1. LaYCdSe$_{4}$ [Imma], (001) surface: ML-r²SCAN+rVV10 ionization potential 5.76 eV
2. W$_{26}$S$_{53}$ [Pm], F-on-S substitution: ML-DD-RSH-CAM (remark: further charges may be stable) (+/0) defect level above the top of the valence band 0.75 eV
3. Al$_{2}$Si$_{3}$Bi$_{4}$O$_{15}$ [P$\bar{1}$], (001) surface, from the bulk band edges: ML-hybrid DFT (HSE06) ionization potential 6.07 eV
4. La$_{0.5}$Bi$_{0.5}$Al$_{0.5}$Lu$_{0.5}$O$_{3}$/KSbO$_{3}$ on a (001) SrZrO$_{3}$ substrate: an ML model of a dielectric-dependent hybrid with spin–orbit coupling (remark: this method failed a lab check) valence-band offset (first layer minus the second layer) 0.90 eV